Output of a DFT surrogate for materials that may not exist (not simulated directly):

With ML-r2SCAN, we obtain for IrPt4 (I4/m) (remark: probably metallic, and in good metals electrons carry most of the heat) a κ_min of 0.772 W/(m K).
Calculations on Cu4Pt intermetallic (I4/m) with ML-r2SCAN (remark: probably metallic, and in good metals electrons carry most of the heat) yield a κ_min of 0.95 W/(m K).
With ML-r2SCAN+rVV10, we obtain for In2CuCl3 (indium copper chloride) (Pnma) a κ_min of 0.360 W/(m K).
Calculations on WFe3Co4 intermetallic (Im-3m) with ML-r2SCAN (remark: probably metallic, and in good metals electrons carry most of the heat) yield a κ_min of 1.35 W/(m K).
With ML-r2SCAN, we obtain for Cu5MoO4 (C2/c) (remark: probably metallic, and in good metals electrons carry most of the heat) a κ_min of 0.88 W/(m K).
Calculations on TiNb(AsO4)3 (R3c) with ML-r2SCAN yield a κ_min of 1.12 W/(m K).
Calculations on MgRh2Si2 (I4/mmm) with ML-r2SCAN (remark: probably metallic, and in good metals electrons carry most of the heat) yield a κ_min of 1.10 W/(m K).
With ML-r2SCAN, we obtain for MnP7 (Im-3m) (remark: probably metallic, and in good metals electrons carry most of the heat) a κ_min of 1.45 W/(m K).
With ML-r2SCAN, we obtain for LaMgCSi (P4/nmm) (remark: probably metallic, and in good metals electrons carry most of the heat) a κ_min of 0.94 W/(m K).
Calculations on CsAgThSe3 (cesium silver thorium selenide) (Cmcm) with ML-r2SCAN+rVV10 yield a κ_min of 0.353 W/(m K).
With ML-r2SCAN, we obtain for Mn9Si5Ni10Rh6 (R-3m) (remark: probably metallic, and in good metals electrons carry most of the heat) a κ_min of 1.29 W/(m K).
Calculations on Pt5Si4 (Pnma) with ML-r2SCAN (remark: probably metallic, and in good metals electrons carry most of the heat) yield a κ_min of 0.85 W/(m K).
With ML-r2SCAN, we obtain for Mg6NiAg5 (Immm) (remark: probably metallic, and in good metals electrons carry most of the heat) a κ_min of 0.752 W/(m K).
Calculations on CaLa7Ni2Pd6Au2 (P4/mmm) with ML-r2SCAN (remark: probably metallic, and in good metals electrons carry most of the heat) yield a κ_min of 0.436 W/(m K).
Calculations on ScGaTeO6 (P-31c) with ML-r2SCAN yield a κ_min of 1.72 W/(m K).
With ML-r2SCAN, we obtain for Hf4As2SbS (P-6m2) (remark: probably metallic, and in good metals electrons carry most of the heat) a κ_min of 0.724 W/(m K).
Calculations on C4H4BrCsN2O3 (P21/c) with ML-r2SCAN+rVV10 yield a κ_min of 0.636 W/(m K).
Calculations on Mg2Ir intermetallic (Cmcm) with ML-r2SCAN (remark: probably metallic, and in good metals electrons carry most of the heat) yield a κ_min of 0.84 W/(m K).
Calculations on Sc5Mg4Ni intermetallic (P4/mmm) with ML-r2SCAN (remark: probably metallic, and in good metals electrons carry most of the heat) yield a κ_min of 0.85 W/(m K).
Calculations on PdInAuCo intermetallic (R3m) with ML-r2SCAN (remark: probably metallic, and in good metals electrons carry most of the heat) yield a κ_min of 0.615 W/(m K).
With ML-r2SCAN, we obtain for Ca2GeN (Cmcm) (remark: probably metallic, and in good metals electrons carry most of the heat) a κ_min of 0.94 W/(m K).
Calculations on MgNi2Sb (magnesium nickel antimonide) (Fm-3m) with ML-r2SCAN+rVV10 (remark: probably metallic, and in good metals electrons carry most of the heat) yield a κ_min of 0.94 W/(m K).
With ML-r2SCAN+rVV10, we obtain for La5As3 (lanthanum arsenide) (P63/mcm) (remark: probably metallic, and in good metals electrons carry most of the heat) a κ_min of 0.507 W/(m K).
Calculations on Mg4O3S (R3m) with ML-r2SCAN+rVV10 yield a κ_min of 1.50 W/(m K).
Calculations on NbCdCoGa (I-4m2) with ML-r2SCAN (remark: probably metallic, and in good metals electrons carry most of the heat) yield a κ_min of 0.86 W/(m K).
With ML-r2SCAN+U, we obtain for BaV3(BO3)4 (C2) a κ_min of 1.83 W/(m K).
Calculations on ZrPdAs (zirconium palladium arsenide) (P-62m) with ML-r2SCAN (remark: probably metallic, and in good metals electrons carry most of the heat) yield a κ_min of 0.86 W/(m K).
Calculations on LiFeRh4S8 (F-43m) with ML-r2SCAN yield a κ_min of 0.89 W/(m K).
With ML-r2SCAN, we obtain for La2IrTe (lanthanum iridium telluride) (Cmcm) (remark: probably metallic, and in good metals electrons carry most of the heat) a κ_min of 0.411 W/(m K).
Calculations on CaMgAl3Cu2 intermetallic (P4/mmm) with ML-r2SCAN (remark: probably metallic, and in good metals electrons carry most of the heat) yield a κ_min of 1.01 W/(m K).
With ML-r2SCAN+rVV10, we obtain for Ba2Sr3GeP12N2 (P312) a κ_min of 0.680 W/(m K).
With ML-r2SCAN, we obtain for Ba2V3GaGe4 (P-4m2) (remark: probably metallic, and in good metals electrons carry most of the heat) a κ_min of 0.700 W/(m K).